ML estimates:

At the ML-DFT (r2SCAN) level, Lu3Ta in contact with a-ZrO2 (remark: a learned potential made the glass; this method failed a lab check) shows a WF_eff of 3.58 eV.
At the ML-DFT (r2SCAN) level, largely disordered MgRu in contact with a-ZrO2, interfacial oxygen 7 nm⁻² (remark: a learned potential made the glass; this method failed a lab check) shows a WF_eff of 3.80 eV.